Machine-learning estimates, not calculations

polar orthorhombic hafnium(IV) oxide in Pca2<sub>1</sub>, no. 29, Zr<sub>Hf</sub>-W<sub>Hf</sub> / surrogate DFT-HSE06 / binding energy (positive if they attract) (W_Hf(+2) + Zr_Hf(0) → W_Hf–Zr_Hf(+2)): 0.02 eV
diamond-cubic Ge in Fd-3m, vacancy of Ge next to interstitial Mn / ML-estimated DFT-HSE06 / binding energy (positive if they attract) (v_Ge(-1) + Mn_i(+1) → v_Ge–Mn_i(0)): 2.44 eV